Estimates, from a fitted model

For each compound: ML-estimated transverse sound speed [km/s]; ML-estimated heat of formation [eV/atom]; ML-estimated Young's modulus [GPa]; ML-estimated shear modulus [GPa]
Rb1.73K0.27B7H5O14, 2.66 -2.22 44 18.1
TiS3O8, 2.60 -1.71 40 16.5
AlVGa2, 3.78 -0.24 210 88
Nb2TlN, 2.55 -0.59 180 67
TiCoP, 4.47 -1.11 310 123
HfSbIr, 2.36 -1.02 200 77
MgSnSb2, 1.92 -0.21 45 17.2
Zn0.95Pt0.05Br2, 1.37 -1.07 21 7.9
Tm0.9Ce0.1, 1.68 -0.07 62 25.2
Pd0.5Os0.5, 2.80 0.12 340 130
Nd3ClO4, 2.63 -3.62 110 43.5
ZrIrCl, 2.26 -1.30 120 46.0
LiNi2Se2, 1.94 -0.56 56 21.1
AgEuSe2, 1.70 -1.30 56 21.5
ZrMoCo0.15Fe0.85, 2.60 -0.19 160 57
ZrTb2O5, 3.23 -3.86 190 72
Cd0.485Zn0.015In2.25Ag0.25Te4, 1.56 -0.40 36 13.9
Sn2CS, 2.11 -0.03 64 25.5